Calculated results with some random noise added

* InGaZnO4 (P2/m), Ga_Zn-Hf_In pair, an ordered alloy: approximate HSE06 equilibrium binding energy at the conduction band's bottom -0.3 eV
* α-Al2O3 (R-3c), nearest-neighbour configuration of interstitial O and a single F atom replacing O: approximate HSE06 (remark: the host may rearrange around F_O–O_i(+2)) fixed-charge binding energy for F_O(+1) + O_i(+1) → F_O–O_i(+2) 0.43 eV
* 3C-SiC, H atom at an interstitial site beside C on the Si site: approximate HSE06 binding energy for C_Si(0) + H_i(+1) + e⁻ → C_Si–H_i(0) 2.04 eV
* monoclinic Ga2O3, substitutional Ge on the Ga sublattice next to N substituting for O: approximate HSE06 binding energy with pair and constituents neutral 2.85 eV